Estimates, from a fitted model

For each compound: ML-estimated elastic constant C11 [GPa]; ML-estimated θ_D [kelvin]; ML-estimated coefficient of thermal conductivity [W/(cm K)]
Rb3Be2Cd3I4Cl9 is 26.1 136 0.00477
Fe0.48Mn0.52 is 180 445 0.249
LaS0.97Se0.03 is 204 276 0.304
Ta0.63W0.37 is 349 288 0.55
ErCo1.5Fe0.5Si2 is 261 437 0.221
K3Ag6S2I5 is 35.6 125 0.00241